Predictions of a model fitted to DFT for real and hypothetical materials (not first-principles results).

crystal & space group & system & method & remark & result \\
\hline
Ta9Ti3In8RuRh3 & Pmmn & - & ML-r²SCAN & - & lowest plasmon energy 15.8 eV \\
Sr2YbHfTe6 & Fm-3m & - & ML-r²SCAN & - & reflectivity (450 nm) 33.4 % \\
Ac$_{4}$NiO$_{7}$ & #12 & - & ML-HSE06 & - & predicted E$_{g}$^dir 3.25 eV \\
Sc$_{5}$Ga$_{9}$B$_{2}$O$_{24}$ & #18 & - & ML-r²SCAN & - & total magnetic moment per atom 0.000 μ_B/atom \\
IrRuSe$_{3}$S & #64 & neutral point defect V$_\text{Se}$, selenium chemical potential at its upper limit & ML-r2SCAN+rVV10 & - & change in total magnetization 0.01 μB \\
InCrTeF2 & P4/mmm & - & ML-r²SCAN & - & Weiss temperature θ$_{W}$ 381 K \\
MgMnF$_{5}$ & #15 & - & ML-r2SCAN+U & - & stiffness matrix element C$_{13}$ 59 GPa \\
TiMn$_{3}$ (111) surface & #225 & - & ML-r²SCAN & - & isotropic surface stress f (tensile positive) 0.56 N/m \\
Zr$_{3}$RhZn & #59 & - & ML-r²SCAN & - & stiffness matrix element C$_{44}$ 37.6 GPa \\
CaYCuS$_{3}$ & #11 & - & ML-r²SCAN & - & predicted hydrostatic deformation potential of the gap (dE_g/dlnV) 1.03 eV \\
amorphous Se58Sn19Ni12Ga11 oxide & - & - & ML-r2SCAN+rVV10 & a learned potential made the glass & avg. CN of cations 4.53 \\
CsZrPS$_{4}$ & #140 & T = 300 K & ML-r²SCAN & - & phononic part of the thermal conductivity 0.97 W/(m K) \\
Fr3Bi2Cl9 & P321 & - & ML-r2SCAN+rVV10 shifted to the HSE06 gap & - & refractive index for 589 nm light polarised normal to the c axis 1.98 \\
Sr$_{5}$Ag$_{2}$N$_{2}$ & #12 & - & ML-r2SCAN+rVV10 & - & lowest plasmon energy 7.7 eV \\
RhFe$_{2}$Mn$_{9}$ & #123 & - & ML-r²SCAN & - & universal anisotropy index A^U 1.46 \\
Ra$_{3}$MnO$_{5}$ & #140 & - & ML-r2SCAN+U & - & effective hole mass parallel to the ab plane 4.1 m_0 \\
CeFePb & #194 & - & ML-r²SCAN & - & total magnetic moment per atom 0.154 μ_B/atom \\
amorphous Al80Nb20 at 2.449 g/cm³ & - & - & ML-r2SCAN+rVV10 & a learned potential made the glass; the potential biases the coordination & mean coordination number 7.2 \\
Ir$_{3}$ZnGe$_{4}$ & #6 & - & ML-r²SCAN & - & bulk modulus (K) 169 GPa \\
Ba2CaF8 & C2/m & - & ML-r²SCAN & - & bulk modulus (K) 56 GPa \\
Na2CuTlO4 & P2/m & - & ML-r2SCAN+U shifted to the HSE06 gap & - & long-wavelength refractive index 2.26 \\
Na$_{3}$VSe$_{2}$Te$_{2}$ & #35 & - & ML-r2SCAN and r2SCAN+rVV10 & - & normal-incidence reflectivity from ε$_{∞}$ 0.159 \\
Ca$_{2}$NiGa & #160 & - & ML-r2SCAN+rVV10 & - & ε$_{2}$ at 3 eV excluding the intraband (Drude) term 4.00 \\
Ca$_{2}$In$_{3}$Ir$_{2}$Ru$_{4}$ & #156 & - & ML-r²SCAN & - & cohesive energy E$_{c}$ 4.81 eV per atom \\